Does anyone have the ML-estimated band gap energy of Sr0.15Ba2.85Fe3Se7 handy?
It's 0.29 eV.